{"formula": "SrxPb1−xSnO3 (x = 0.5)/NaxAg1−xNbO3 (x = 0.5) interface (substrate: NdScO3(001))", "xc": "an ML model of a dielectric-dependent hybrid + SOC", "remark": "this method failed a lab check", "CBO (Na0.5Ag0.5NbO3 − Sr0.5Pb0.5SnO3) [eV]": -0.75}
{"formula": "cubic ZrN(100)/hexagonal YInO3(10-10)", "xc": "ML-r²SCAN+rVV10 with HSE06 band edges", "remark": "this method failed a lab check", "electron Schottky barrier [eV]": 0.10}
{"formula": "CaNa6I8", "sg": "P2_1", "xc": "ML-r²SCAN+rVV10", "hole effective mass [m_0]": 2.42}
{"formula": "TaTlO4 (010) surface", "sg": "P2/c", "xc": "ML-DFT (r2SCAN)", "VBM depth below vacuum [eV]": 7.17}
{"formula": "CuTeSe", "sg": "P3m1", "xc": "ML-DFT (r2SCAN)", "bulk modulus B_0 [GPa]": 61}
{"formula": "GdScO3", "sg": "P63/mmc", "xc": "ML-hybrid DFT (HSE06)", "predicted band gap [eV]": 4.77}
{"formula": "Zn2CuPdSr", "sg": "Imm2", "xc": "ML-r²SCAN, quasi-harmonic to first order", "mean linear thermal expansion coefficient at room temperature from r2SCAN [ppm/K]": 17.5}
{"formula": "AgZn3Ca2Ge4", "sg": "P-4m2", "xc": "ML-DFT (r2SCAN)", "bulk modulus B_0 [GPa]": 70}
{"formula": "Al2Mg9Sr", "sg": "I4_1/amd", "xc": "ML-DFT (r2SCAN)", "E_f [eV/atom]": -0.05}
{"formula": "RbCuAl2S4", "sg": "Pc", "xc": "ML-r²SCAN, averaged at 300 K, over all directions", "avg. m_h* [m_0]": 4.6}
{"formula": "RaVP2O8", "sg": "C2/m", "xc": "ML-hybrid DFT (HSE06)", "ε_inf": 3.28}
{"formula": "BaCo on a ZrO2 substrate", "xc": "ML-DFT (r2SCAN)", "remark": "a learned potential made the glass; this method failed a lab check", "effective work function (EWF) [eV]": 3.53}